Estimated by a model fitted to DFT

According to ML-estimated DFT-HSE06, the Be<sub>Cd</sub>–Ca<sub>Cd</sub> complex in CdTe (cadmium(II) telluride) has a binding energy (positive if they attract) (Be_Cd(0) + Ca_Cd(0) → Be_Cd–Ca_Cd(0)) of 0.14 eV.
According to surrogate DFT-HSE06, Re on Al's site next to Te on O's site in α-Al2O3 in R-3c has a binding energy (positive if they attract) (between neutral defects) of 0.86 eV.
At the surrogate DFT-HSE06 level, the Bi<sub>Si</sub>–Co<sub>i</sub> complex in Si (elemental silicon) shows a binding energy (positive if they attract) (Bi_Si(0) + Co_i(0) → Bi_Si–Co_i(0)) of 0.24 eV.
According to estimated DFT-HSE06, the P<sub>O</sub>–W<sub>In</sub> complex in bixbyite diindium trioxide in Ia-3, #206 has a binding energy (positive if they attract) (between neutral defects) of 2.52 eV.
According to ML-estimated DFT-HSE06, the Ge<sub>Si</sub>–Zr<sub>Si</sub> complex in β-trisilicon tetranitride in P6<sub>3</sub>/m, #176 has a binding energy (positive if they attract) (Ge_Si(0) + Zr_Si(0) → Ge_Si–Zr_Si(0)) of -0.05 eV.
According to ML-predicted DFT-HSE06, the Li<sub>B</sub>–H<sub>i</sub> complex in h-boron nitride in P6<sub>3</sub>/mmc, #194 has a binding energy (positive if they attract) (Li_B(0) + H_i(+1) → Li_B–H_i(+1)) of 2.48 eV.
At the estimated DFT-HSE06 level, the Zr<sub>Cu</sub>–F<sub>i</sub> complex in Cu<sub>2</sub>O (red copper oxide) in Pn-3m, #224 shows a binding energy (positive if they attract) (between neutral defects) of 2.54 eV.
At the surrogate DFT-HSE06 level, the Mg<sub>Ti</sub>–Sc<sub>Ti</sub> complex in antiferrodistortive strontium titanium trioxide shows a binding energy (positive if they attract) (between neutral defects) of 0.29 eV.
At the ML-predicted DFT-HSE06 level, the V<sub>Zn</sub>–Mn<sub>i</sub> complex in ZnTe (zinc telluride) shows a binding energy (positive if they attract) (Fermi level at the valence band's top) of 1.36 eV.
At the estimated DFT-HSE06 level, copper at the boron position paired with aluminum at the boron position in zinc-blende BAs shows a binding energy (positive if they attract) (between neutral defects) of 0.12 eV.
According to ML-estimated DFT-HSE06, Te on As's site next to W on In's site in CuAu-I ordered InGaAs2 in P-4m2 (an ordered alloy) has a binding energy (positive if they attract) (between neutral defects) of -0.05 eV.
According to ML-estimated DFT-HSE06, the Cd<sub>Ga</sub>–Na<sub>Ga</sub> complex in GaN (gallium mononitride) has a binding energy (positive if they attract) (Cd_Ga(0) + Na_Ga(+1) → Cd_Ga–Na_Ga(+1)) of 0.59 eV.